Machine-learning estimates.

ordered CuGe₀.₅Si₀.₅O₃ [P2₁/c]; ML-r2SCAN+U; hole mass 7.8 m_e
Cs₉InGeTe₉Se₂ [P2₁/m]; ML-r2SCAN+rVV10; hole mass 3.9 m_e
Cd(NH₃)₄C₂O₄ [P1̄]; ML-r2SCAN+rVV10; hole mass 6.5 m_e
LiCu₅Br₆ [P3m1]; ML-r2SCAN+rVV10; hole mass 2.33 m_e